{"formula": "orthorhombic BeCd₂O₃", "sg": "Cmcm, #63", "xc": "ML-DFT (r2SCAN)", "bulk modulus B_0 [GPa]": 133}
{"formula": "monoclinic CdGeAsP", "sg": "Cc, #9", "case": "Li_{Cd}", "xc": "ML-hybrid DFT (HSE06)", "remark": "further charges may be stable", "ε(0/-1) − E_v [eV]": 0.00}
{"formula": "monoclinic Sc₂GeSi₃", "sg": "C2, #5", "case": "(010) face", "xc": "ML-DFT (r2SCAN)", "surface formation energy [J/m^2]": 1.16}
{"formula": "Mg4Zn3O7", "sg": "C2", "xc": "ML-r2SCANh", "static dielectric constant": 8.1}
{"formula": "tetragonal Sn₃TeAs₂Se₇", "sg": "P4₂/ncm, #138", "xc": "ML-r2SCAN+rVV10", "estimated band-gap energy [eV]": 0.12}
{"formula": "tetragonal Y₂Mg₁₀Sn₂Pd₂Au", "sg": "P-4m2, #115", "xc": "ML-DFT (r2SCAN)", "bulk modulus B_0 [GPa]": 61}
{"formula": "CuPd(110) on TaN-ended Ta2N(10−11) (ε-Fe2N structure)", "xc": "ML-r2SCAN+rVV10", "remark": "this method failed a lab check", "work of separation W_sep [J/m^2]": 3.03}
{"formula": "amorphous As3Ge6S91", "xc": "ML-r2SCAN+rVV10", "remark": "a learned potential made the glass", "formation energy E_f [eV atom⁻¹]": 0.00}
{"formula": "monoclinic Ba₄Y₄Si₁₆P₂₁N₇", "sg": "Cc, #9", "case": "(010) face", "xc": "ML-DFT (r2SCAN)", "meta-GGA (r2SCAN) adsorption energy for *H [eV]": -0.62}
{"formula": "tetragonal V₁₆Co₇Pd₈Ru", "sg": "I422, #97", "xc": "ML-DFT (r2SCAN)", "E_form [eV atom⁻¹]": -0.13}
{"formula": "cubic Mg", "sg": "Fd-3m, #227", "case": "isolated Ta solute atom", "xc": "ML-DFT (r2SCAN)", "solution enthalpy referenced to the pure solute element [eV]": 1.53}
{"formula": "cubic FeCo₃", "sg": "Pm-3m, #221", "case": "(211) face", "xc": "ML-DFT (r2SCAN)", "WF [eV]": 4.53}
{"formula": "triclinic W(NH₃)O₃", "sg": "P1, #1", "xc": "ML-r2SCAN+rVV10", "E_form [eV atom⁻¹]": -1.35}
{"formula": "trigonal Li₂Ga₁₅Ni₂BN", "sg": "P3m1, #156", "xc": "ML-DFT (r2SCAN)", "free-carrier plasma frequency [eV]": 4.33}
{"formula": "tetragonal Mg₃B₂N₄", "sg": "I-4, #82", "xc": "ML-DFT (r2SCAN)", "E_form [eV atom⁻¹]": -1.00}
{"formula": "Bi12CdO20", "sg": "I23", "case": "(111) surface", "xc": "ML-DFT (r2SCAN)", "WF [eV]": 5.31}
{"formula": "a-La₀.₄₇Si₀.₄Ta₀.₁₃O₁.₈₃", "xc": "ML-hybrid DFT (HSE06)", "remark": "a learned potential made the glass", "estimated energy gap including band tails [eV]": 5.50}
{"formula": "triclinic P₂H₁₄C₁₄N₂O₃", "sg": "P-1, #2", "xc": "ML-DFT (r2SCAN)", "optical dielectric constant": 2.86}
{"formula": "orthorhombic KMgB₁₃N", "sg": "Ima2, #46", "xc": "ML-DFT (r2SCAN)", "electronic part of the relative permittivity at the r²SCAN level": 7.09}
{"formula": "brownmillerite Ba₂In₂O₅(100)/tetragonal Cu₂HgSiTe₄(001)", "xc": "ML-r2SCAN+rVV10", "remark": "this method failed a lab check", "work of separation W_sep [J/m^2]": 1.37}
{"formula": "Ba on AlN(10-10)", "xc": "ML-DFT (r2SCAN)", "areal energy density of the interface [J/m^2]": 1.61}
{"formula": "Ca2MgS3", "sg": "P-3m1", "case": "(10-12) surface, from the bulk band edges", "xc": "ML-hybrid DFT (HSE06)", "ionization potential (IP) [eV]": 5.46}
{"formula": "Ge/GaAs0.625Sb0.375 on GaP0.4375Sb0.5625(110)", "xc": "ML-HSE06+SOC", "remark": "this method failed a lab check", "band offset VBM(first layer) − VBM(second layer) [eV]": 0.30}
{"formula": "monoclinic AgSiAsSe", "sg": "Cc, #9", "case": "neutral V_{As}, arsenic-rich environment", "xc": "ML-DFT (r2SCAN)", "E_f [eV]": 2.27}
{"formula": "orthorhombic Mg₂Cd₅Sb₅", "sg": "Cmm2, #35", "xc": "ML-DFT (r2SCAN)", "electrical resistivity at 300 K [μΩ-cm]": 89}
{"formula": "Al(111)–ML MoTe₂ interface", "xc": "ML-r2SCAN+rVV10", "unrelaxed W_sep [J/m^2]": 0.43}
{"formula": "1T-TaS₂–ML SnS interface", "xc": "ML-r2SCAN+rVV10 with HSE06 band edges", "remark": "this method failed a lab check", "E_c − E_F at the interface [eV]": 1.80}
{"formula": "rhombohedral SrMn(BO₃)₂", "sg": "R-3, #148", "xc": "ML-r2SCAN+U", "electron band mass [m_0]": 5.9}
{"formula": "orthorhombic YB₃O₆", "sg": "Pca2₁, #29", "case": "V_{Y}", "xc": "ML-hybrid DFT (HSE06)", "remark": "further charges may be stable", "ε(0/-1) − E_v [eV]": 1.36}
{"formula": "rhombohedral Pb₄GeIr₃O₁₄", "sg": "R-3m, #166", "case": "(10-14) face", "xc": "ML-DFT (r2SCAN)", "surface formation energy [J/m^2]": 1.12}
{"formula": "triclinic AgAs₁₅", "sg": "P-1, #2", "xc": "ML-r2SCAN+rVV10", "estimated band-gap energy [eV]": 0.67}
{"formula": "La₀.₅Bi₀.₅Sc₀.₂₅Lu₀.₇₅O₃/SrSnO₃ on a (001) BaZrO₃ substrate", "xc": "an ML model of a dielectric-dependent hybrid+SOC", "remark": "this method failed a lab check", "band offset CBM(second layer) − CBM(first layer) [eV]": -1.46}